Neural-network predictions for known or invented materials (not first-principles results).

K3LiCe2S6 (No. 157)
functional: ML-r²SCAN+rVV10
electron effective mass m*: 39 m0

La14USe7N8F8 (No. 14)
functional: ML-r²SCAN
electron effective mass m*: 5.4 m0

BaCa4S5 (No. 139)
functional: ML-r²SCAN
electron effective mass m*: 0.47 m0

Sr4Sb2O (I4/mmm)
functional: ML-r²SCAN+rVV10
electron effective mass m*: 0.28 m0

CuZr2O5 (No. 5)
functional: ML-r²SCAN
electron effective mass m*: 7.0 m0

C8H12CdGe8O4 (No. 14)
functional: ML-r²SCAN+rVV10
electron effective mass m*: 0.95 m0

MgZnTe2 (P-4m2)
functional: ML-r²SCAN
electron effective mass m*: 0.169 m0

SrPaF6 (No. 225)
functional: ML-r²SCAN
electron effective mass m*: 2.8 m0

C10H22N4O8 (No. 1), carriers: electrons
functional: ML-HSE06 with spin-orbit coupling where it matters, over all directions
electron effective mass m*: 7.8 m0

H4C17O4F8 (No. 38)
functional: ML-r²SCAN
electron effective mass m*: 3.9 m0

Sr24SnGe7O40 (No. 44)
functional: ML-r²SCAN, without spin-orbit coupling, over all directions
electron effective mass m*: 0.47 m0

C12H17InK4O18 (No. 2)
functional: ML-r²SCAN+rVV10
electron effective mass m*: 8.9 m0

Na2ZnCdBr6 (No. 38)
functional: ML-r²SCAN+rVV10
electron effective mass m*: 0.41 m0

Ge3Te2Cl6 (No. 14)
functional: ML-r²SCAN+rVV10
electron effective mass m*: 1.54 m0

Tl2InGaTe4 (No. 121)
functional: ML-r²SCAN+rVV10
electron effective mass m*: 0.29 m0

Ba2GaRuS6 (C2/m)
functional: ML-r²SCAN
electron effective mass m*: 1.51 m0

VAs2O6 (No. 162)
functional: ML-r²SCAN+U
electron effective mass m*: 0.62 m0

BaNiFe4O8 (No. 160)
functional: ML-r²SCAN+U
electron effective mass m*: 4.0 m0

Ga2Al5RuO12 (R3)
functional: ML-HSE06 with spin-orbit coupling where it matters, over all directions
electron effective mass m*: 9.9 m0

Cs2RuCl5Br (No. 107)
functional: ML-r²SCAN+rVV10
electron effective mass m*: 15.2 m0

Bi2TeS2 (No. 166)
functional: ML-r²SCAN+rVV10, without spin-orbit coupling, over all directions
electron effective mass m*: 0.225 m0

SrMnPoS6 (No. 149)
functional: ML-r²SCAN
electron effective mass m*: 2.26 m0

LuInCu2O4 (No. 166)
functional: ML-r²SCAN, over all directions
electron effective mass m*: 0.51 m0

C8H11N3O4Zn (P-1)
functional: ML-r²SCAN+rVV10
electron effective mass m*: 7.5 m0